Estimated by a model fitted to DFT

Compound	Space group	System	Theory	Result
cubic InP	F-43m	Na_In substitutional defect paired with the Zr-on-In substitution at nearest-neighbour distance	ML-estimated HSE06	E_B (neutral) 1.6 eV
zinc-blende GaP	-	As on Ga's site next to Hf on Ga's site	ML-predicted HSE06	neutral complex dissociation energy 0.32 eV
HfO2	Pca21	single Se atom replacing O next to a single Mg atom replacing Hf	surrogate HSE06	binding energy of the pair in charge state +4 3.85 eV
Hf0.5Zr0.5O2 in hafnia's polar orthorhombic form, with Hf and Zr in alternate (001) planes	-	Fe on Hf's site next to Y on Zr's site	surrogate HSE06	binding energy (attraction positive) for Fe_Hf(+1) + Y_Zr(-1) → Fe_Hf–Y_Zr(0) 0.36 eV